Estimates, from a fitted model

# ML-estimated static permittivity
Tl(BO$_{2}$)$_{3}$: 7.9
LiSi$_{2}$As$_{3}$: 11.5
Eu2O10Rb2Ti3: 37.5
Fe$_{3}$In$_{2}$O$_{12}$Y$_{3}$: 15.8
Ca$_{0.4}$Ba$_{0.6}$TiO$_{3}$: 542
KZn3Cl7: 6.2
NaAlC: 14.3
HO12P4Yb: 6.3
Bi$_{0.27}$Y$_{0.73}$VO$_{4}$: 18.7
PbZr$_{0.59}$Ti$_{0.41}$O$_{3}$: 246
LiPH3NO3: 5.4
BaP$_{7}$: 12.7
LiTaCuO$_{4}$: 18.0
P2H10Se4N2O: 6.5
La$_{0.9}$Pr$_{2.1}$Ni$_{2}$O$_{6.95}$: 24.8
Ca4PrBi3O10: 23.0